Properties predicted by machine learning for real and hypothetical materials:

Cs3Ac3Y4Se9S3 [Aea2] / ML-r2SCAN+rVV10 shifted to the HSE06 gap / efficiency of an ideal solar cell 0.5 μm thick by direct absorption: 3.0 %
Rb₂RhP [Cmcm, no. 63] / ML-r2SCAN+rVV10 shifted to the HSE06 gap / efficiency of an ideal solar cell 0.5 μm thick by direct absorption: 23.1 %